Estimated by a model fitted to DFT

formula  symmetry  system  functional  remark  result
Hf0.5Zr0.5O2 in hafnia's polar orthorhombic form, with Hf and Zr in alternate (001) planes  -  nearest-neighbour configuration of a single Be atom replacing Zr and a single Li interstitial  ML-predicted HSE06  shallow levels aren't counted  ε(+1/-1) − E_V 1.14 eV
zircon-type HfSiO4  -  Be on the Hf sublattice next to the Si interstitial  ML-predicted HSE06  shallow levels aren't counted  ε(+2/0) referenced to the valence band edge 4.08 eV
monoclinic ZrO2  -  Fe-on-Zr substitution in the first coordination shell of a single O interstitial  surrogate HSE06  shallow levels aren't counted  thermodynamic charge transition level (-1/-3) from the valence band 2.68 eV
C-type Y2O3  -  Ga occupying one Y site immediately neighbouring one Cd atom in place of a host Y atom  ML-estimated HSE06  shallow levels aren't counted  position of the 0/-1 level above the VBM 1.23 eV
α-quartz SiO2  -  substitutional Ba on the Si site with C on the O sublattice as its nearest neighbour  ML-estimated HSE06  shallow levels aren't counted  +3/+2 level relative to the VBM 0.39 eV
h-BN  P63/mmc  complex of La on the B site and the B vacancy  ML-predicted HSE06  shallow levels aren't counted  0/-1 ionization level above the VBM 2.72 eV
2H-MoS2  -  single Mg atom replacing Mo paired with the W_Mo substitutional defect at nearest-neighbour distance  surrogate HSE06  shallow levels aren't counted  0/-1 level, VBM-referenced 0.25 eV
wurtzite AlN  P63mc  Mn on Al's site next to Ta on Al's site  ML-predicted HSE06  shallow levels aren't counted  transition level above valence band (0/-1) 4.9 eV
monoclinic HfO2  -  complex of Hf at an O site and Li replacing a Hf atom  ML-estimated HSE06  shallow levels aren't counted  thermodynamic charge transition level (+5/+3) from the valence band 1.66 eV
bixbyite In2O3  -  Mo replacing an In atom beside substitutional As on the O sublattice  surrogate HSE06  shallow levels aren't counted  transition level above valence band (+2/+1) 2.12 eV
4H-SiC  -  nearest-neighbour pair of Cr at an interstitial site and S on the C sublattice  estimated HSE06  shallow levels aren't counted  transition level for +1/0 relative to the VBM 2.63 eV
wurtzite ZnO  P63mc  nearest-neighbor pair of N replacing an O atom and Br at an O site  ML-estimated HSE06  shallow levels aren't counted  location of ε(+1/0) above the valence band edge 1.05 eV
diamond cubic Si  Fd-3m  nearest-neighbor pair of a Re_Si substitution and a platinum atom occupying a silicon site  surrogate HSE06  shallow levels aren't counted  transition level above valence band (+2/+1) 0.44 eV
θ-Al2O3  C2/m  nearest-neighbour configuration of a single Co interstitial and P substituting for Al  surrogate HSE06  shallow levels aren't counted  ε(+3/+1) above the valence band maximum 3.42 eV
zinc-blende InP  -  Be on In's site next to Ni on In's site  ML-predicted HSE06  shallow levels aren't counted  energy of the -1/-2 transition above the valence band top 0.64 eV
anatase (TiO2)  -  Ni_i defect as a nearest neighbour of the Mg_Ti substitutional defect  estimated HSE06  shallow levels aren't counted  ε(+2/0) above the valence band maximum 0.98 eV
wurtzite GaN  -  Re substituting for Ga paired with interstitial H at nearest-neighbour distance  surrogate HSE06  shallow levels aren't counted  E(+4/+3) − E_VBM 0.09 eV
cubic BAs  F-43m  Si occupying one As site in the first coordination shell of N at an interstitial site  ML-estimated HSE06  shallow levels aren't counted  0/-1 level, VBM-referenced 1.05 eV
bulk 2H-WSe2  -  W monovacancy immediately neighbouring one Co atom in an interstitial position  ML-predicted HSE06  shallow levels aren't counted  energy of the -1/-2 transition above the valence band top 0.99 eV
rutile GeO2  -  Be interstitial next to the H_i defect  ML-predicted HSE06  shallow levels aren't counted  +3/+1 level, VBM-referenced 3.33 eV
beta-Si3N4  P63/m  nearest-neighbor pair of a H_i interstitial and La on the Si site  ML-predicted HSE06  shallow levels aren't counted  transition level above valence band (0/-2) 4.23 eV
cubic AlAs  -  sodium at an aluminum site next to a chlorine atom at an interstitial site  estimated HSE06  shallow levels aren't counted  ε(0/-1) referenced to the valence band edge 0.46 eV
cubic ZnS  -  Sr occupying one Zn site immediately neighbouring As at a site normally held by Zn  estimated HSE06  shallow levels aren't counted  thermodynamic charge transition level (+1/-1) from the valence band 2.18 eV